# Surrogate-model predictions for materials that may not exist (not first-principles results)

Formula	Theory	Remark	Unrelaxed work of adhesion [J m-2]
Al2O3 covered by Zr, with 4.5 O/nm² at the interface	ML-r²SCAN	a learned potential made the glass	2.91
Ir3La on amorphous HfO2	ML-r²SCAN	a learned potential made the glass	2.66